| Crystal | Theory | Remark | Work of separation [J/m²] |
|---|---|---|---|
| Pb(111)/LiCl(001) interface | ML-r2SCAN+rVV10 | this method failed a lab check | 0.24 |
| Fe(110) on YOF(0001) (rhombohedral oxyfluoride structure) | ML-r2SCAN+rVV10 | this method failed a lab check | 0.56 |
| Nb(110)/MoSi-terminated Mo5Si3(110) interface | ML-r2SCAN+rVV10 | this method failed a lab check | 4.55 |
| Sb(0001)/TiO2-terminated SrTiO3(001) interface | ML-r2SCAN+rVV10 | this method failed a lab check | 0.42 |
| Ni(111)/Pd2Si(11−21) interface | ML-r2SCAN+rVV10 | this method failed a lab check | 3.62 |
| Ta(110) on Nb2C(0001) (anti-CdI2 structure) | ML-r2SCAN+rVV10 | this method failed a lab check | 5.30 |
| Ir(001)/SrVO3(110) interface | ML-r2SCAN+rVV10 | this method failed a lab check | 1.80 |
| Sr(001) on Si-ended CoSi(111) (FeSi structure) | ML-r2SCAN+rVV10 | this method failed a lab check | 2.23 |